{"formula": "a-ZrTiTaLuOx (Zr:Ti:Ta:Lu = 47:23:23:7)", "xc": "ML-r2SCAN+rVV10", "remark": "a learned potential made the glass", "Young modulus [GPa]": 122}
{"formula": "rhombohedral Li3Sb2", "sg": "R-3m", "xc": "ML-DFT-r2SCAN", "Drude plasma frequency [eV]": 4.24}
{"formula": "La0.5Bi0.5ScO3/KTa0.75Sb0.25O3 on BaTi0.25Ge0.75O3(001)", "xc": "an ML model of a dielectric-dependent hybrid+SOC", "remark": "this method failed a lab check", "VBM of La0.5Bi0.5ScO3 relative to KTa0.75Sb0.25O3 [eV]": 1.37}
{"formula": "WRhP2", "sg": "P63/mmc", "xc": "ML-PBEsol+SOC", "intrinsic resistivity at 300 K [μΩ cm]": 32.2}
{"formula": "amorphous In48Ga28Sn24 oxide", "xc": "ML-r2SCAN+rVV10", "remark": "a learned potential made the glass", "Young modulus [GPa]": 116}
{"formula": "GaS(0001) (P6_3/mmc)/Rb2S(110) (Fm-3m) junction", "xc": "ML-r2SCAN+rVV10", "remark": "this method failed a lab check", "work of separation [J/m2]": 0.21}
{"formula": "orthorhombic Ca5Si2As6", "sg": "Pbam", "case": "(111) slab, from the bulk band edges", "xc": "ML-DFT-HSE06", "ionization potential (IP) [eV]": 3.50}
{"formula": "junction between β-AlGaO3 and β-Al0.75In0.25GaO3 grown on β-Al1.25Ga0.75O3(001)", "xc": "an ML model of a dielectric-dependent hybrid+SOC", "remark": "this method failed a lab check", "VBM of β-AlGaO3 relative to β-Al0.75In0.25GaO3 [eV]": -0.15}
{"formula": "monoclinic Ca2YScSe4", "sg": "P2/m", "xc": "ML-DFT-r2SCAN", "compression modulus [GPa]": 67}
{"formula": "tetragonal BaCaAg2SnSe2O2", "sg": "I4/mmm", "xc": "ML-r2SCAN and PBEsol+U", "static k value": 51.5}
{"formula": "orthorhombic Ag2MgGeSe4", "sg": "Pmn2_1", "xc": "ML-DFT-r2SCAN", "ε_∞": 6.99}
{"formula": "amorphous Hf43Al35Sc14Mg8 oxide", "xc": "ML-r2SCAN+rVV10", "remark": "a learned potential made the glass", "Young modulus [GPa]": 148}
{"formula": "NaGaWO5", "sg": "C2/c", "case": "(201) surface, from the bulk band edges", "xc": "ML-DFT-r2SCAN", "ionization potential (IP) [eV]": 7.51}
{"formula": "orthorhombic CsOsO4", "sg": "Pbcn", "case": "(111) slab", "xc": "ML-RPBE", "E_ads(C) from RPBE [eV]": 4.16}
{"formula": "cubic BaDyPt4", "sg": "F-43m", "xc": "ML-DFT-r2SCAN", "remark": "4f levels left out", "estimated band gap [eV]": 0.00}
{"formula": "monoclinic P15H17IO", "sg": "P2_1", "xc": "ML-r2SCAN+rVV10", "valence-band hole effective mass [m₀]": 6.8}
{"formula": "orthorhombic Hf4ZrSn6S9", "sg": "Cmcm", "xc": "ML-r2SCAN+rVV10", "remark": "without LO-TO splitting", "highest-frequency Γ mode without LO–TO splitting [cm^-1]": 370}
{"formula": "ScPtSb(110) (F-43m) on top of Ag2ZnSiS4(010) (Pc)", "xc": "ML-r2SCAN+rVV10 with HSE06 band edges", "VBM of ScPtSb relative to Ag2ZnSiS4 [eV]": 2.04}
{"formula": "bcc Ti", "case": "iridium dissolved at low concentration", "xc": "ML-DFT-r2SCAN", "enthalpy of dissolution of the solute from its elemental form [eV]": -2.08}
{"formula": "a-SiO2/(Ba,Ta)O_x/a-HfO2 (Ba:Ta = 75:25 in the interlayer)", "xc": "ML-DFT-r2SCAN", "remark": "a learned potential made the glass; this method failed a lab check; the HfO2 is largely crystalline", "V_t shift [V]": -1.123}
{"formula": "orthorhombic La4GaRuO", "sg": "Cmcm", "xc": "ML-r2SCAN+rVV10", "estimated band gap [eV]": 0.00}
{"formula": "triclinic Rb2WS3", "sg": "P-1", "xc": "ML-r2SCAN+rVV10", "conduction-band effective mass [m₀]": 4.0}
{"formula": "PtSn2 contact on Si(100), with Se segregation", "xc": "ML-DFT-r2SCAN", "interfacial energy [J/m2]": 0.59}
{"formula": "NiAl(110)/Sc2Si2O7(110) (thortveitite structure) interface", "xc": "ML-r2SCAN+rVV10 with HSE06 band edges", "Schottky barrier height for electrons [eV]": 1.79}
{"formula": "Fe(111) (Im-3m)/RbLaO2(0001) (R-3m)", "xc": "ML-r2SCAN+rVV10 with HSE06 band edges", "remark": "this method failed a lab check", "Schottky barrier height for electrons [eV]": 4.12}
{"formula": "monoclinic Al2Sb2Cl2O9", "sg": "P2", "xc": "ML-DFT-HSE06", "estimated band gap [eV]": 3.66}
{"formula": "amorphous silicon tantalum oxide (Ta/(Si+Ta) = 0.04)", "xc": "an ML model of a learned potential", "ρ_mass [g cm⁻³]": 2.39}
{"formula": "TiNi2Ga on ZnO(10-10)", "xc": "ML-DFT-r2SCAN", "interfacial energy [J/m2]": -0.44}
{"formula": "triclinic Pd2Sn3(P2O7)2", "sg": "P-1", "xc": "ML-DFT-HSE06", "ε_∞": 3.58}
{"formula": "Pb(111)/W-terminated WC(0001) (tungsten carbide structure) interface", "xc": "ML-r2SCAN+rVV10", "remark": "this method failed a lab check", "work of separation [J/m2]": 2.39}
{"formula": "CaCrO4(100) (I4_1/amd) on top of BaSe3(100) (P-42_1m)", "xc": "ML-r2SCAN+rVV10 with HSE06 band edges", "VBM of CaCrO4 relative to BaSe3 [eV]": -2.80}
{"formula": "Sr4Ga12Ni3Bi2Pd3", "sg": "C2/m", "case": "neutral Ga vacancy, Ga-rich", "xc": "ML-DFT-r2SCAN", "defect formation enthalpy ΔH_f [eV]": 0.95}